At the ML-r2SCAN meta-GGA level, Ni1 O4 Sn1 Zn1 in Imma shows a C12 of 99 GPa. At the ML-r2SCAN meta-GGA level, Au1 Mg3 Pd5 Pt1 in P-62m shows a C12 of 112 GPa. At the ML-r2SCAN meta-GGA level, As3 Ca7 Ge2 Ni4 Sb2 in P4/mmm shows a C12 of 36 GPa. At the ML-r2SCAN meta-GGA level, Ag6 F12 Sn1 in R-3 shows a C12 of 58 GPa. At the ML-r2SCAN+rVV10 level, As2 Na5 Rb1 in P3m1 shows a C12 of 13 GPa. At the ML-r2SCAN meta-GGA level, Au10 Pd3 Zn3 in I41md shows a C12 of 129 GPa. According to ML-r2SCAN meta-GGA, Al9 Cu7 La1 Ti7 in I4mm has a C12 of 64 GPa. At the ML-r2SCAN+rVV10 level, LaSb3S6 in P21/m shows a C12 of 23 GPa. According to ML-r2SCAN meta-GGA, Y3CuAl3Si2 in P-62m has a C12 of 60 GPa. According to ML-r2SCAN+U+rVV10, C3H4FeS5 in Pc has a C12 of 11 GPa. According to ML-r2SCAN meta-GGA, Al2 La1 Sc1 Zn2 in P-3m1 has a C12 of 37 GPa. According to ML-r2SCAN meta-GGA, Al4 Nb3 V1 in P4/mmm has a C12 of 123 GPa.